Task: estimate the ML-r2SCAN result for a neutral O vacancy in BaReO₄Cl [Pmn2₁] (O-rich).
Answer: formation energy E_f 3.81 eV

Q: What does ML-r2SCAN give for a neutral Pd vacancy in Pd₅Bi₃ [C2/c] (Pd-rich)?
A: The formation energy E_f is 0.29 eV.

Task: estimate the ML-r2SCAN result for a neutral O vacancy in Cu₈Ga₇RhO₁₆ [P1] (O-rich).
Answer: formation energy E_f 2.90 eV

Q: What does ML-r²SCAN+rVV10 give for a neutral Cl vacancy in Cs₄AuCl₃ [I4/mmm] (Cl-rich)?
A: The formation energy E_f is 4.72 eV.

Q: What does ML-r2SCAN give for a neutral Tl vacancy in K₂Tl₂SnO₆ [C2/m] (Tl-rich)?
A: The formation energy E_f is 5.76 eV.

Task: estimate the ML-r2SCAN result for a neutral N vacancy in YTm2Zr5N8 [F-43m] (N-rich).
Answer: formation energy E_f 3.92 eV

Q: What does ML-r2SCAN give for a neutral N vacancy in CoY₁₇N₁₈ [P4/mmm] (N-rich)?
A: The formation energy E_f is 0.80 eV.

Q: What does ML-r2SCAN give for a neutral Mg vacancy in MgCd3 [P63/mmc] (Mg-rich)?
A: The formation energy E_f is 0.51 eV.

Q: What does ML-r2SCAN give for a neutral O vacancy in Y₆PoO₁₂ [R3̄] (O-rich)?
A: The formation energy E_f is 2.12 eV.

Task: estimate the ML-r²SCAN+rVV10 result for a neutral Sc vacancy in Sc₃SiS₂ [Immm] (Sc-rich).
Answer: formation energy E_f 3.14 eV

Task: estimate the ML-r2SCAN result for a neutral Ca vacancy in CaPb₃ [Pm3̄m] (Ca-rich).
Answer: formation energy E_f 2.06 eV

Task: estimate the ML-r2SCAN result for a neutral O vacancy in AgCoP₄O₈ [P1̄] (O-rich).
Answer: formation energy E_f 3.63 eV

Task: estimate the ML-r2SCAN result for a neutral Cu vacancy in CuSbS₂ [Pnma] (Cu-rich).
Answer: formation energy E_f 0.55 eV

Q: What does ML-r²SCAN+U give for a neutral O vacancy in PbFe4V2O12 [R3m] (O-rich)?
A: The formation energy E_f is 3.37 eV.

Task: estimate the ML-r2SCAN result for a neutral Hf vacancy in MgHf₃Rh₄ [R3̄m] (Hf-rich).
Answer: formation energy E_f 2.08 eV

Task: estimate the ML-r²SCAN+rVV10 result for a neutral S vacancy in Al4Se3S [P63mc] (S-rich).
Answer: formation energy E_f 4.13 eV

Task: estimate the ML-r2SCAN result for a neutral Bi vacancy in Mn₄Bi₆Pt₂O₂₁ [Fdd2] (Bi-rich).
Answer: formation energy E_f 4.82 eV

Task: estimate the ML-r²SCAN+U result for a neutral Mn vacancy in Mn₃SeO₆ [R3̄] (Mn-rich).
Answer: formation energy E_f 4.04 eV

Task: estimate the ML-r2SCAN result for a neutral Si vacancy in BaPtSi [P2₁3] (Si-rich).
Answer: formation energy E_f 2.99 eV

Q: What does ML-r2SCAN give for a neutral O vacancy in FeVO4 [C2/m] (O-rich)?
A: The formation energy E_f is 3.05 eV.

Q: What does ML-r2SCAN give for a neutral Te vacancy in Cu4AlTe5 [I-4] (Te-rich)?
A: The formation energy E_f is 1.95 eV.

Q: What does ML-r2SCAN give for a neutral O vacancy in Na₂PdO₂ [Immm] (O-rich)?
A: The formation energy E_f is 3.31 eV.

Task: estimate the ML-r2SCAN result for a neutral Ti vacancy in TiZn2Rh [P4/mmm] (Ti-rich).
Answer: formation energy E_f 1.86 eV

Task: estimate the ML-r2SCAN result for a neutral O vacancy in GeW₂O₇ [P4/nmm] (O-rich).
Answer: formation energy E_f 3.96 eV